A fitted model's guesses (not simulated directly).

We ran ML-HSE on the point defect V<sub>H</sub> in C<sub>6</sub>H<sub>4</sub>CsNO<sub>3</sub> (P2<sub>1</sub>/c) (remark: further charges may be stable) and found that its transition level below conduction band (0/-1) is 0.9 eV.
When the point defect Pt<sub>W</sub> in Mg<sub>3</sub>WN<sub>4</sub> (Pmn2<sub>1</sub>) is calculated with ML-r2SCAN with HSE06 band edges (remark: further charges may be stable), the transition level below conduction band (0/-1) is 2.3 eV.
We ran ML-r2SCAN+rVV10 with HSE06 band edges on the point defect V<sub>H</sub> in C<sub>10</sub>H<sub>6</sub>Ta<sub>2</sub>O<sub>4</sub> (P-1) (remark: further charges may be stable) and found that its transition level below conduction band (0/-1) is 0.6 eV.
When the point defect Mg<sub>In</sub> in ScInSe<sub>3</sub> (Cmc2<sub>1</sub>) is calculated with ML-r2SCAN+rVV10 with HSE06 band edges (remark: further charges may be stable), the transition level below conduction band (0/-1) is 1.9 eV.
When the point defect Cr<sub>Sc</sub> in ScNbO<sub>4</sub> (scandium niobate) (P2/c) is calculated with ML-r2SCAN with HSE06 band edges (remark: further charges may be stable), the transition level below conduction band (0/-1) is 0.9 eV.
When the point defect V<sub>Ti</sub> in TiW<sub>2</sub>O<sub>8</sub> (C2/c) is calculated with ML-HSE (remark: further charges may be stable), the transition level below conduction band (0/-1) is 2.2 eV.
We ran ML-DD-RSH-CAM on Se vacancy in W2CdSiSeS3 (Cm) (remark: further charges may be stable) and found that its transition level below conduction band (0/-1) is 0.3 eV.
When interstitial F in RbCaF3 (P63/mmc) is calculated with ML-HSE (remark: further charges may be stable), the transition level below conduction band (0/-1) is 6.2 eV.
When O on Mg's site in MgCuP (Pnma) is calculated with ML-DD-RSH-CAM (remark: further charges may be stable), the transition level below conduction band (0/-1) is 0.4 eV.
We ran ML-HSE on the point defect Ga<sub>As</sub> in Sr<sub>2</sub>Zn<sub>2</sub>As<sub>3</sub> (C2/m) (remark: further charges may be stable) and found that its transition level below conduction band (0/-1) is 0.3 eV.
When N on S's site in Sb2S3 (P-1) is calculated with ML-DD-RSH-CAM (remark: further charges may be stable), the transition level below conduction band (0/-1) is 1.8 eV.
We ran ML-r2SCAN with HSE06 band edges on the point defect Nb<sub>Ta</sub> in Sr<sub>4</sub>Ta<sub>2</sub>O<sub>9</sub> (P6<sub>3</sub>/m) (remark: further charges may be stable) and found that its transition level below conduction band (0/-1) is 0.9 eV.
We ran ML-r2SCAN with HSE06 band edges on the point defect N<sub>S</sub> in Al<sub>2</sub>S<sub>3</sub> (aluminum sulfide) (Pbcn) (remark: further charges may be stable) and found that its transition level below conduction band (0/-1) is 2.6 eV.
We ran ML-r2SCAN with HSE06 band edges on the point defect Co<sub>Ga</sub> in BaInGaF<sub>6</sub> (P3m1) (remark: further charges may be stable) and found that its transition level below conduction band (0/-1) is 3.2 eV.
We ran ML-HSE on In on Sn's site in BaSn2O3 (C2/c) (remark: further charges may be stable) and found that its transition level below conduction band (0/-1) is 1.1 eV.
We ran ML-r2SCAN with HSE06 band edges on the point defect Li<sub>Zn</sub> in Rb<sub>2</sub>ZnH<sub>4</sub> (Pnma) (remark: further charges may be stable) and found that its transition level below conduction band (0/-1) is 3.4 eV.
We ran ML-r2SCAN with HSE06 band edges on the point defect Ta<sub>Ge</sub> in ordered Ge<sub>0.4375</sub>Si<sub>0.5625</sub> (Pm) (remark: further charges may be stable) and found that its transition level below conduction band (0/-1) is 0.1 eV.
We ran ML-r2SCAN with HSE06 band edges on the point defect V<sub>Pb</sub> in Rb<sub>2</sub>Na<sub>14</sub>Pb<sub>3</sub>O<sub>14</sub> (Immm) (remark: further charges may be stable) and found that its transition level below conduction band (0/-1) is 0.8 eV.
When the point defect Ga<sub>Ge</sub> in double perovskite La<sub>2</sub>MgGeO<sub>6</sub> is calculated with ML-r2SCAN with HSE06 band edges (remark: further charges may be stable), the transition level below conduction band (0/-1) is 5.2 eV.
When Li on Zn's site in ZnSn2O5 (Cmcm) is calculated with ML-r2SCAN with HSE06 band edges (remark: further charges may be stable), the transition level below conduction band (0/-1) is 1.8 eV.
We ran ML-r2SCAN+rVV10 with HSE06 band edges on the point defect Mo<sub>Sn</sub> in ordered BeSn<sub>0.5</sub>Si<sub>0.5</sub>As<sub>2</sub> (I-4) (remark: further charges may be stable) and found that its transition level below conduction band (0/-1) is 0.5 eV.
We ran ML-HSE on the point defect Pb<sub>Tl</sub> in Tl<sub>3</sub>YSe<sub>3</sub> (P2<sub>1</sub>/m) (remark: further charges may be stable) and found that its transition level below conduction band (0/-1) is 0.1 eV.
When the point defect V<sub>Hf</sub> in CaHf<sub>2</sub>O<sub>5</sub> (Cmcm) is calculated with ML-HSE (remark: further charges may be stable), the transition level below conduction band (0/-1) is 4.5 eV.
We ran ML-HSE on the point defect B<sub>Ge</sub> in ordered ZnGeAs<sub>0.5</sub>P<sub>1.5</sub> (C2) (remark: further charges may be stable) and found that its transition level below conduction band (0/-1) is 1.7 eV.